Surrogate-model predictions for materials that may not exist (not first-principles results):

- KCaYF6 (space group #63): ML-HSE06 predicted band gap 9.13 eV
- (100)-oriented YbNi4P2 surface (space group #136): ML-r²SCAN work function 3.27 eV